Output of a DFT surrogate for known or invented materials (not simulated directly)

ML-HSE06 hybrid DFT gives substitutional F on the O site (F(O)) in LaY₇O₁₂ in C2/c (remark: further charges may be stable) an E(−/0) - E_VBM of 5.43 eV.
ML-HSE06 hybrid DFT gives the H interstitial (Hᵢ) in InF₃ in Cmcm (remark: further charges may be stable) an E(−/0) - E_VBM of 5.91 eV.
ML-r²SCAN with HSE06 band edges predicts that substitutional Cu on the Zn site (Cu(Zn)) in ZnAl₁₀O₁₆ in R3m (remark: further charges may be stable) has an E(−/0) - E_VBM of 4.35 eV.
ML-HSE06 hybrid DFT gives P on O's site in CdAl2O4 in R-3 (remark: further charges may be stable) an E(−/0) - E_VBM of 3.38 eV.
ML-r²SCAN with HSE06 band edges gives substitutional C on the O site (C(O)) in ScVO₄ in Cmcm (remark: further charges may be stable) an E(−/0) - E_VBM of 3.35 eV.
ML-r²SCAN+rVV10 with HSE06 band edges gives substitutional Nb on the Mo site (Nb(Mo)) in Mo₂Se₃S in P3m1 (remark: further charges may be stable) an E(−/0) - E_VBM of 0.07 eV.
ML-r²SCAN with HSE06 band edges gives Nb on Hf's site in Hf3GeO8 in I-42m (remark: further charges may be stable) an E(−/0) - E_VBM of 4.55 eV.
ML-DD-RSH-CAM gives substitutional Mg on the Mn site (Mg(Mn)) in Cd₂MnS₃ in Cm (remark: further charges may be stable) an E(−/0) - E_VBM of 3.45 eV.
ML-r²SCAN with HSE06 band edges predicts that antisite Al on the Ge sublattice (Al(Ge)) in AgAlGeTe₄ in I-4 (remark: further charges may be stable) has an E(−/0) - E_VBM of 0.04 eV.
ML-DD-RSH-CAM gives substitutional Te on the F site (Te(F)) in ZrF₄ in P2₁/c (remark: further charges may be stable) an E(−/0) - E_VBM of 7.58 eV.
ML-HSE06 hybrid DFT gives substitutional C on the O site (C(O)) in NaNpO₃ in Pnma (remark: further charges may be stable) an E(−/0) - E_VBM of 2.07 eV.
ML-r²SCAN with HSE06 band edges gives Rh on F's site in SrF2 in Pnma (remark: further charges may be stable) an E(−/0) - E_VBM of 5.61 eV.